Ca3PdPt8 (R3m, No. 160) by ML-DFT (r2SCAN) => abs. cross section per particle volume (small sphere in water, 400–700 nm) 18 μm²/μm³
Cu2ZnZr3 (Cmmm, No. 65) by ML-DFT (r2SCAN) => abs. cross section per particle volume (small sphere in water, 400–700 nm) 17 μm²/μm³
N2Nb6NiPd (P4/mmm, No. 123) by ML-DFT (r2SCAN) => abs. cross section per particle volume (small sphere in water, 400–700 nm) 12 μm²/μm³
CrIr2LaNb (I-4m2, No. 119) by ML-DFT (r2SCAN) => abs. cross section per particle volume (small sphere in water, 400–700 nm) 12 μm²/μm³
GaPtRh (I4/m, No. 87) by ML-DFT (r2SCAN) => abs. cross section per particle volume (small sphere in water, 400–700 nm) 16 μm²/μm³
AuGa2SrTi (Imm2, No. 44) by ML-DFT (r2SCAN) => abs. cross section per particle volume (small sphere in water, 400–700 nm) 16 μm²/μm³
InNi3Te2 (R-3, No. 148) by ML-DFT (r2SCAN) => abs. cross section per particle volume (small sphere in water, 400–700 nm) 17 μm²/μm³
La2Pt3RuSn4 (P-4m2, No. 115) by ML-DFT (r2SCAN) => abs. cross section per particle volume (small sphere in water, 400–700 nm) 19 μm²/μm³
Mo2Ru5Ti (Fmm2, No. 42) by ML-DFT (r2SCAN) => abs. cross section per particle volume (small sphere in water, 400–700 nm) 6.4 μm²/μm³
N3TaW2 (R-3, No. 148) by ML-DFT (r2SCAN) => abs. cross section per particle volume (small sphere in water, 400–700 nm) 13 μm²/μm³
Au2NiPt5Si4Sr5 (Cmce, No. 64) by ML-DFT (r2SCAN) => abs. cross section per particle volume (small sphere in water, 400–700 nm) 23 μm²/μm³
Pd6TaTe (P4/mmm, No. 123) by ML-DFT (r2SCAN) => abs. cross section per particle volume (small sphere in water, 400–700 nm) 11 μm²/μm³